# Surrogate-model predictions for possibly hypothetical materials (not simulated directly)

We ran ML-r²SCAN on GaCo3 (P4/mmm) and found that its D_calc is 9.0 g cm⁻³.
When Al2Ge3O9 (P321) is calculated with ML-r²SCAN, the D_calc is 4.3 g cm⁻³.